TiSnSe2 [P4/mmm]; ML-r²SCAN; wavelength of the dip in reflectivity 485 nm
Ba2NiO6Sm [Fm-3m]; ML-r²SCAN; wavelength of the dip in reflectivity 530 nm
Ba8Ca4Cu7O5 [Cmm2]; ML-r²SCAN; wavelength of the dip in reflectivity 488 nm
Mg2SmSn3 [P6/mmm]; ML-r²SCAN; wavelength of the dip in reflectivity 473 nm
As8Sc5Y3 [Pnma]; ML-r2SCAN+rVV10; wavelength of the dip in reflectivity 507 nm
AlAuMnPtSr2 [Pm]; ML-r²SCAN; wavelength of the dip in reflectivity 478 nm
AlRh4V3 [Pmmm]; ML-r²SCAN; wavelength of the dip in reflectivity 502 nm
Ba2TlTeO6 [Fm-3m]; ML-r²SCAN; wavelength of the dip in reflectivity 543 nm
Mn3SiSr3 [C2/m]; ML-r²SCAN; wavelength of the dip in reflectivity 492 nm
Hf4GaC2N [R-3m]; ML-r²SCAN; wavelength of the dip in reflectivity 527 nm
Ba2Ni [Cmce]; ML-r²SCAN; wavelength of the dip in reflectivity 527 nm
Al2GePt5 [Pbam]; ML-r²SCAN; wavelength of the dip in reflectivity 578 nm